1. CaNiGe3(100) slab in I4mm: an ML model of the study of adsorption in HSE06 (starting from r2SCAN's structures) HSE06 ΔE_ads(H) -0.14 eV